ML estimates for real and hypothetical materials (not simulated directly)

ML-r²SCAN run on fcc gallium, isolated Te impurity finished: enthalpy of solution from the pure element = 0.95 eV
ML-r2SCAN with HSE06 band edges run on Sr4Nb2O9 [P6_3/m, No. 176], Li_Sr, at the chemical potential limit most favorable to the defect (remark: further charges may be stable) finished: formation energy for E_F in the middle of the band gap = 0.51 eV
ML-r2SCAN+rVV10 run on V(110) on ZrSi(111) (FeB structure) (remark: this method failed a lab check) finished: interfacial work of separation = 4.03 J m-2
an ML model of a dielectric-dependent hybrid with spin–orbit coupling run on BiSc0.25Ga0.75O3/KSb0.5Nb0.5O3 heterojunction, (001) orientation, at the in-plane lattice constant of K0.5Ag0.5NbO3 (remark: this method failed a lab check) finished: ΔE_v (BiGa0.75Sc0.25O3 relative to KNb0.5Sb0.5O3) = 1.12 eV
ML-r²SCAN run on Rh6PdAs4 [P-6m2, No. 187] finished: plasma energy ħω_p = 2.97 eV
ML-r2SCAN+rVV10 run on Bi2CdS4 [Fd-3m, No. 227], Va_Cd^0, μ_Cd at the Cd-rich limit finished: formation energy E_f = 3.33 eV
ML-r²SCAN run on Ti4ZnBi2 (411) surface [I4/mcm, No. 140] finished: E_vac − E_F = 4.03 eV
ML-r2SCAN with hybrid band edges run on AlGaAs2 with an a-Hf0.7Ta0.3O2.15 overlayer (remark: a learned potential made the glass; this method failed a lab check) finished: electron injection barrier = 0.95 eV